Estimates, from a fitted model

The ML-estimated formation enthalpy of UCuO3 is on the order of -2.66 eV/atom.